Values estimated by a neural network for materials that may not exist (not first-principles results):

Task: estimate the ML-r²SCAN result for BiNi<sub>4</sub>Ga<sub>2</sub>LaSr<sub>4</sub>O<sub>14</sub> (P-1, #2).
Answer: hole mass 1.66 m_e

Q: What does ML-r2SCAN+U give for SrV<sub>2</sub>P<sub>4</sub>O<sub>14</sub> (C2/c, #15)?
A: The hole mass is 10.8 m_e.

Task: estimate the ML-r²SCAN result for SrAuScS3 (Pnma).
Answer: hole mass 0.75 m_e

Q: What does ML-r²SCAN give for CuDyBaSe<sub>3</sub> (Pnma, #62)?
A: The hole mass is 0.90 m_e.

Q: What does ML-r2SCAN+U give for NbCo<sub>3</sub>O<sub>8</sub> (Cc, #9)?
A: The hole mass is 6.2 m_e.

Task: estimate the ML-r²SCAN result for RuBi<sub>2</sub>O<sub>5</sub> (P2<sub>1</sub>/c, #14).
Answer: hole mass 3.4 m_e

Q: What does ML-r²SCAN give for Cd<sub>3</sub>O<sub>2</sub>Cl<sub>2</sub> (P2<sub>1</sub>/c, #14)?
A: The hole mass is 1.98 m_e.

Q: What does ML-r2SCAN+U give for MnU<sub>2</sub>NaFr<sub>2</sub>Cl<sub>12</sub> (P-1, #2)?
A: The hole mass is 31.4 m_e.

Task: estimate the ML-r²SCAN result for Rb9Ag2As3Cl6F22 (C2/m).
Answer: hole mass 7.4 m_e

Q: What does ML-r2SCAN+U give for GaNiZnO<sub>4</sub> (C2/c, #15)?
A: The hole mass is 1.85 m_e.

Q: What does ML-r²SCAN give for Ta6Zn3CdO19 (Pc)?
A: The hole mass is 4.2 m_e.

Task: estimate the ML-r²SCAN result for SrYGeTaO6 (P1).
Answer: hole mass 1.66 m_e

Q: What does ML-r2SCAN+rVV10 give for In<sub>6</sub>Ba<sub>4</sub>FrSbP<sub>6</sub> (P2<sub>1</sub>/c, #14)?
A: The hole mass is 0.85 m_e.

Task: estimate the ML-r²SCAN result for LiFrNd2Mo4S16 (C2/c).
Answer: hole mass 3.7 m_e

Q: What does ML-r²SCAN give for HfSrLi<sub>2</sub>F<sub>8</sub> (I-4, #82)?
A: The hole mass is 17.6 m_e.

Q: What does ML-r²SCAN give for HfLa<sub>2</sub>N<sub>2</sub>Se<sub>2</sub> (I4/mmm, #139)?
A: The hole mass is 0.47 m_e.